Estimated by a model fitted to DFT

Pt₃Sn(111) bonded to calcium carbonate (10−14) (calcite structure) by ML-estimated r²SCAN+rVV10 (remark: this method failed a lab check: a work of adhesion's change between two substrates) => interfacial cleavage energy 0.66 J m⁻²
Fm-3m Rh(111) on I4/mcm V5Si3(101) by ML-estimated r²SCAN+rVV10 => work of separation (WoS) 5.53 J m⁻²
Fd-3m LiZn(100)/Fd-3m zinc gallate (100) stack by ML-estimated r²SCAN+rVV10 (remark: this method failed a lab check: work of separation) => work of separation (WoS) 2.59 J m⁻²
Pm-3m RuAl(100) on P63/mmc RhTe(10-10) by ML-estimated r²SCAN+rVV10 => work of separation (WoS) 2.85 J m⁻²
Pm-3m NbIr₃(110)/Fm-3m sodium selenide (110) stack by ML-estimated r²SCAN+rVV10 (remark: this method failed a lab check: work of separation) => work of separation (WoS) 1.63 J m⁻²
I4₁md tantalum phosphide (001)/Pbcn divanadium carbide (010) stack by ML-estimated r²SCAN+rVV10 => work of separation (WoS) 4.85 J m⁻²
Fm-3m aluminum(110)/Pnnm indium monosulfide (010) stack by ML-estimated r²SCAN+rVV10 (remark: this method failed a lab check: work of separation) => work of separation (WoS) 1.22 J m⁻²
copper(001) bonded to gallium oxide (010) (β-gallia structure) by ML-estimated r²SCAN+rVV10 (remark: this method failed a lab check: a work of adhesion's change between two substrates) => interfacial cleavage energy 1.77 J m⁻²
P-3m1 BaMg₂Bi₂(0001)/P-3m1 hafnium diselenide (0001) stack by ML-estimated r²SCAN+rVV10 => work of separation (WoS) 0.38 J m⁻²
P-3m1 neodymium oxide (0001)/P-3m1 MgBe₂N₂(0001) stack by ML-estimated r²SCAN+rVV10 => work of separation (WoS) 0.89 J m⁻²
palladium(111) bonded to B-terminated scandium diboride (0001) (aluminium diboride structure) by ML-estimated r²SCAN+rVV10 (remark: this method has passed no lab check, and failed one on pairs that react) => interfacial cleavage energy 4.68 J m⁻²
R-3m boron subarsenide (10-11)/C2/m HgCdO₂(11-1) stack by ML-estimated r²SCAN+rVV10 => work of separation (WoS) 2.33 J m⁻²
Fm-3m titanium carbide (100)/Pm-3m Ti₃AlN(100) stack by ML-estimated r²SCAN+rVV10 => work of separation (WoS) 2.81 J m⁻²
Pnma platinum silicide (100)/Pmc2₁ AlInN₂(100) [wurtzite (11-20)] stack by ML-estimated r²SCAN+rVV10 (remark: this method failed a lab check: work of separation) => work of separation (WoS) 3.14 J m⁻²
Fm-3m aluminum(100)/Fd-3m NdPt₂(110) stack by ML-estimated r²SCAN+rVV10 => work of separation (WoS) 3.42 J m⁻²
P4₁32 Mo₃Al₂C(100)/Fm-3m hafnium nitride (100) stack by ML-estimated r²SCAN+rVV10 => work of separation (WoS) 3.01 J m⁻²
P63/mmc La(0001) on P-3m1 ZrS2(0001) by ML-estimated r²SCAN+rVV10 (remark: this method failed a lab check: work of separation) => work of separation (WoS) 2.34 J m⁻²
R3m molybdenum disulfide (0001)/P-3m1 BaMg₂P₂(0001) stack by ML-estimated r²SCAN+rVV10 => work of separation (WoS) 0.43 J m⁻²
R-3m strontium orthovanadate (01-12)/P-4m2 Si₃Ge(112) [diamond structure (110)] stack by ML-estimated r²SCAN+rVV10 => work of separation (WoS) 1.4 J m⁻²
Im-3m tantalum(110)/Fm-3m magnesium selenide (100) stack by ML-estimated r²SCAN+rVV10 (remark: this method failed a lab check: work of separation) => work of separation (WoS) 1.67 J m⁻²
thallium(0001) bonded to cobalt disilicide (110) (fluorite structure) by ML-estimated r²SCAN+rVV10 (remark: this method has passed no lab check, and failed one on pairs that react) => interfacial cleavage energy 1.45 J m⁻²
I4/mcm titanium diantimonide (101)/Pm-3m LaCd(100) stack by ML-estimated r²SCAN+rVV10 => work of separation (WoS) 2.22 J m⁻²
Fd-3m carbon(111)/R-3c tellurium trioxide (10-11) stack by ML-estimated r²SCAN+rVV10 => work of separation (WoS) 4.23 J m⁻²
Pm-3m Cu₃Au(111)/P4₂/mnm CoGa₃(111) stack by ML-estimated r²SCAN+rVV10 => work of separation (WoS) 2.28 J m⁻²
R-3m diyttrium carbide (0001)/F-43m indium antimonide (110) stack by ML-estimated r²SCAN+rVV10 (remark: this method failed a lab check: work of separation) => work of separation (WoS) 1.9 J m⁻²
Pm-3m AuZn(110)/Pn-3m silver oxide (100) stack by ML-estimated r²SCAN+rVV10 (remark: this method failed a lab check: work of separation) => work of separation (WoS) 2.09 J m⁻²
P6₃mc molybdenum mononitride (11-20)/Pnna bismuth niobate (010) stack by ML-estimated r²SCAN+rVV10 (remark: this method failed a lab check: work of separation) => work of separation (WoS) 1.86 J m⁻²
iron(110) bonded to molybdenum monocarbide (10−11) (tungsten carbide structure) by ML-estimated r²SCAN+rVV10 (remark: this method has passed no lab check, and failed one on pairs that react) => interfacial cleavage energy 4.35 J m⁻²
I4/mmm praseodymium oxytelluride (101)/I4₁/amd zirconium silicate (100) stack by ML-estimated r²SCAN+rVV10 => work of separation (WoS) 0.72 J m⁻²
Pm-3m FeCo(110)/C2/m barium bismuthate (111) stack by ML-estimated r²SCAN+rVV10 (remark: this method failed a lab check: work of separation) => work of separation (WoS) 2.81 J m⁻²
Pm-3m strontium titanate (110)/P4₂/mnm magnesium fluoride (110) stack by ML-estimated r²SCAN+rVV10 => work of separation (WoS) 0.85 J m⁻²
Fm-3m Pt(111) on Pm-3m MgAu(111) by ML-estimated r²SCAN+rVV10 => work of separation (WoS) 2.92 J m⁻²